Calculated results with some random noise added

| Crystal | Space group | Case | Theory | Remark | Result |
|---|---|---|---|---|---|
| sapphire (alumina) | - | C substitutional on O neighboring a La substitutional on Al | approximate HSE06 | - | trap level E_t − E_v (0/-) 4.63 eV |
| 4H-silicon carbide | - | B substitutional on C neighboring a Be substitutional on Si | approximate HSE06 | B_C–Be_Si can rearrange into a lower defect | trap level E_t − E_v (-/2-) 1.86 eV |
| magnesium oxide (MgO) | - | Li substitutional on Mg neighboring a Mg monovacancy | approximate HSE06 | the host may rearrange around Li_Mg–v_Mg(+1) | trap level E_t − E_v (+/0) 0.75 eV |
| baddeleyite (zirconia) | - | F interstitial neighboring a F interstitial | approximate HSE06 | the host may rearrange around F_i–F_i(0) | trap level E_t − E_v (0/2-) 2.09 eV |
| monoclinic hafnium oxide | P21/c, monoclinic | Al substitutional on Hf neighboring a Sc substitutional on Hf | approximate HSE06 | the host may rearrange around Al_Hf–Sc_Hf(0) | trap level E_t − E_v (0/2-) 1.55 eV |
| gallium nitride (GaN) | - | C substitutional on N neighboring a Fe substitutional on Ga | approximate HSE06 | - | trap level E_t − E_v (0/-) 2.11 eV |
| low quartz (silica) | - | B substitutional on Si neighboring a B substitutional on Si | approximate HSE06 | - | trap level E_t − E_v (-/2-) 4.36 eV |
| CaF2 | Fm-3m | Na on Ca's site next to O on F's site | approximate HSE06 | the host may rearrange around Na_Ca–O_F(+1) | trap level E_t − E_v (2+/+) 0.6 eV |
| tetragonal rutile tin dioxide | - | O monovacancy neighboring a H interstitial | approximate HSE06 | the atom fills the vacancy | trap level E_t − E_v (3+/+) 1.76 eV |
| β-Ga2O3 | C2/m | Li on Ga's site | approximate HSE06 | - | trap level E_t − E_v (+/0) 1.15 eV |
| A-lanthanum oxide | - | H interstitial neighboring the O self-interstitial | approximate HSE06 | - | trap level E_t − E_v (+/-) 2.2 eV |
| diamond cubic Si | Fd-3m | P on Si's site next to Sb on Si's site | approximate HSE06 | - | trap level E_t − E_v (2+/+) 0.75 eV |
| hafnon (hafnium silicate) | - | H interstitial neighboring a H interstitial | approximate HSE06 | - | trap level E_t − E_v (0/2-) 5.69 eV |
| h-boron nitride | P63/mmc, hexagonal | Be substitutional on B neighboring a B monovacancy | approximate HSE06 | Be_B–v_B(-3) may not be converged; Be_B–v_B(-4) may not be converged; Be_B–v_B can rearrange into a lower defect | trap level E_t − E_v (3-/4-) 5.39 eV |
| aluminum nitride (AlN) | - | Ga substitutional on Al neighboring the N self-interstitial | approximate HSE06 | - | trap level E_t − E_v (+/0) 1.74 eV |
| ordered Hf0.5Zr0.5O2 | Pc, monoclinic | Mg substitutional on Hf neighboring a W substitutional on Hf, alloy with ordered site occupancy | approximate HSE06 | some electrons of Mg_Hf–W_Hf(-5) may be the host's own; Mg_Hf–W_Hf(-5) may not be converged; some electrons of Mg_Hf–W_Hf(-6) may be the host's own; Mg_Hf–W_Hf(-6) may not be converged | trap level E_t − E_v (5-/6-) 5.88 eV |
| zinc-blende Si0.5Ge0.5 | - | Si monovacancy neighboring an O interstitial, alloy with ordered site occupancy | approximate HSE06 | v_Si–O_i(0) can rearrange into a lower defect; at or just beyond a band edge in HSE06 | trap level E_t − E_v (+/0) -0.21 eV |
| alpha-quartz GeO2 | P3121 | P on Ge's site next to Y on Ge's site | approximate HSE06 | - | trap level E_t − E_v (+/0) 1.1 eV |
| rhombohedral perovskite lanthanum aluminate | - | F substitutional on O neighboring a N substitutional on O | approximate HSE06 | the host may rearrange around F_O–N_O(+2) | trap level E_t − E_v (2+/+) 0.59 eV |
| Si2N2O | Cmc21 | Al on Si's site next to B on Si's site | approximate HSE06 | - | trap level E_t − E_v (+/0) -0.22 eV |
| α-tin monoxide | - | Sn monovacancy neighboring a Sn monovacancy | approximate HSE06 | the host may rearrange around v_Sn–v_Sn(-2); v_Sn–v_Sn(-4) may not be converged | trap level E_t − E_v (2-/4-) 0.52 eV |
| cubic diamond (carbon) | - | substitutional B neighboring substitutional Mg | approximate HSE06 | - | trap level E_t − E_v (0/-) 2.31 eV |
| cadmium telluride (CdTe) | - | Cl substitutional on Te neighboring a H interstitial | approximate HSE06 | - | trap level E_t − E_v (2+/0) 0.68 eV |
| indium phosphide (InP) | - | In monovacancy | approximate HSE06 | v_In can rearrange into a lower defect | trap level E_t − E_v (-/2-) 0.52 eV |
| zinc selenide (ZnSe) | - | Se monovacancy | approximate HSE06 | - | trap level E_t − E_v (2+/0) 0.91 eV |